{"compound": "tetragonal YOF", "space_group": "P4/nmm", "method": "ML-r2SCAN", "CBM effective mass [m0]": 0.74}